Properties predicted by machine learning for known or invented materials (not first-principles results):

Compound  Symmetry  System  Functional  Remark  Result
glassy Ge35Te52Se13  -  -  an ML model of a learned potential  -  mass density ρ_m 5.12 g/cc
amorphous La52Zr48 oxynitride with 40% N  -  -  ML-r²SCAN+rVV10  a learned potential made the glass  material density 5.85 g/cc
(001) Sr4Hf3S10 surface  #139  -  ML-r²SCAN+rVV10  -  E_vac − E_VBM 4.78 eV
Sb-doped Cu at 750 K  -  -  ML-r2SCAN meta-GGA  -  free energy of solute segregation to grain boundaries -0.71 eV
glassy Si25Te44Se31  -  -  ML-r²SCAN+rVV10  a learned potential made the glass  Young's modulus E 13.8 GPa
ordered Mg0.5Cd0.5S  #141  Vac(Mg)×, under magnesium-rich conditions  ML-r²SCAN+rVV10  -  formation energy E_f 5.19 eV
ZnSSe (12.5% Se)–InGaAs (25% In) heterointerface, coherently strained to (001)-oriented Ge  -  -  ML-HSE06 + SOC  this method failed a lab check  conduction band lineup (In0.25Ga0.75As measured from ZnS0.875Se0.125) -0.36 eV
Pd5AlI2 in bilayer form  -  -  ML-r²SCAN+rVV10  this method failed a lab check  work of adhesion (W_ad) 0.385 J/m^2
Dy3CoO6  Cmc21  -  ML-r2SCAN meta-GGA  -  bulk modulus B 150 GPa
PH4La(C2O4)2  Amm2  -  ML-r²SCAN+rVV10  -  conduction-band effective mass 4.0 m0
In2GeBr2  #166  -  ML-r²SCAN+rVV10  -  conduction-band effective mass 0.146 m0
NiRh3Pt4  #139  -  ML-r2SCAN meta-GGA  -  estimated bandgap 0.00 eV
(118) LiNiScF6 surface  #119  from the bulk band edges  ML-HSE06 hybrid DFT  -  E_vac − E_VBM 9.54 eV
SrZnS2  #14  -  ML-r2SCAN meta-GGA  -  static dielectric constant ε_0 12.3
NaBa3Y3Si6O20  Ama2  -  ML-DD-RSH-CAM with spin-orbit coupling  -  estimated bandgap 8.64 eV
Zr5H4O5F6  P21  -  ML-r2SCAN meta-GGA  -  optical dielectric constant 4.34
Rb4MgVNiF10  P-3  -  ML-HSE06 hybrid DFT  -  estimated bandgap 3.52 eV
amorphous SiO2/HfO2 with an oxide layer of 75% La and 25% Sc  -  -  ML-r2SCAN meta-GGA  a learned potential made the glass; this method failed a lab check; the HfO2 is largely crystalline  threshold voltage shift -0.540 V
glassy (SrO)0.689(La2O3)0.111(SiO2)0.2  -  -  ML-HSE06 hybrid DFT  a learned potential made the glass  estimated bandgap with tail states 4.46 eV
Ca2Cr5Sn3I5O30  #102  300 K  ML-r2SCAN meta-GGA  -  κ_lat without phonon-isotope scattering 6.9 W/(m K)
C2H6N4NaO4P  #15  Vac(O)  ML-HSE06 hybrid DFT  further charges may be stable  transition level ε(0/-1) measured from the VBM 5.84 eV
Ni4AgPtW3  Pmmm  -  ML-r2SCAN meta-GGA  -  plasma energy ħω_p 4.56 eV
β-Ga2O3–β-Al0.25In0.5Ga1.25O3 heterointerface, coherently strained to (001)-oriented β-Al0.25Ga1.75O3  -  -  an ML model of a dielectric-dependent hybrid + SOC  this method failed a lab check  conduction band lineup (β-Al0.25In0.5Ga1.25O3 measured from β-Ga2O3) -0.23 eV
Ca5Zn8Ni3  #8  -  ML-r2SCAN meta-GGA  -  formation enthalpy -0.24 eV atom⁻¹